monoclinic Ag5InSn intermetallic (C2/c, No. 15), pair of In_Sn and Sn_In antisite defects, charge: 0 | ML-r²SCAN | formation energy of a close antisite pair 0.0 eV
C6H8Cl2N2Pd (P2/c), Cl and C on each other's sites, charge: 0 | ML-r2SCAN+rVV10 | formation energy of a close antisite pair 3.4 eV
monoclinic Y4FeBi intermetallic (C2/c, No. 15), pair of Y_Bi and Bi_Y antisite defects, charge: 0 | ML-r²SCAN | formation energy of a close antisite pair 2.0 eV
tetragonal Ta5Te4 (tantalum telluride) (I4/m, No. 87), pair of Te_Ta and Ta_Te antisite defects, charge: 0 | ML-r²SCAN | formation energy of a close antisite pair 4.0 eV
TiIrPdGa (I-4m2), Ir and Ti on each other's sites, charge: 0 | ML-r²SCAN | formation energy of a close antisite pair 2.1 eV
cubic Lu3GaO6 (lutetium gallium oxide) (Ia-3, No. 206), pair of Ga_Lu and Lu_Ga antisite defects, charge: 0 | ML-r²SCAN | formation energy of a close antisite pair 0.8 eV
rhombohedral Zr4C3Sb (R-3m, No. 166), pair of C_Sb and Sb_C antisite defects, charge: 0 | ML-r²SCAN | formation energy of a close antisite pair 3.2 eV
orthorhombic CdTa2(P2O7)3 (Pbcn, No. 60), pair of Ta_Cd and Cd_Ta antisite defects, charge: 0 | ML-r²SCAN | formation energy of a close antisite pair 2.3 eV
NiAs2 (C2/m), As and Ni on each other's sites, charge: 0 | ML-r²SCAN | formation energy of a close antisite pair 2.6 eV
orthorhombic Ba2Mg3Ni3Ag2F18 (C222, No. 21), pair of Mg_Ni and Ni_Mg antisite defects, charge: 0 | ML-r2SCAN+U | formation energy of a close antisite pair -0.2 eV
hexagonal WZr2 intermetallic (P6_222, No. 180), pair of Zr_W and W_Zr antisite defects, charge: 0 | ML-r²SCAN | formation energy of a close antisite pair 0.6 eV
tetragonal Mg2BaCdS4 (magnesium barium cadmium sulfide) (I-42m, No. 121), pair of Cd_Ba and Ba_Cd antisite defects, charge: 0 | ML-r²SCAN | formation energy of a close antisite pair 1.8 eV
cubic AuSnTe (gold tin telluride) (P2_13, No. 198), pair of Sn_Te and Te_Sn antisite defects, charge: 0 | ML-r2SCAN+rVV10 | formation energy of a close antisite pair 0.6 eV
cubic Mn2Al6Ga3Co intermetallic (Pm-3m, No. 221), pair of Al_Mn and Mn_Al antisite defects, charge: 0 | ML-r²SCAN | formation energy of a close antisite pair 1.1 eV
cubic Sr4Y6O13 (strontium yttrium oxide) (I-43m, No. 217), pair of Y_Sr and Sr_Y antisite defects, charge: 0 | ML-r²SCAN | formation energy of a close antisite pair 0.7 eV
monoclinic RbScF4 (rubidium scandium fluoride) (C2/c, No. 15), pair of Sc_Rb and Rb_Sc antisite defects, charge: 0 | ML-r²SCAN | formation energy of a close antisite pair 2.9 eV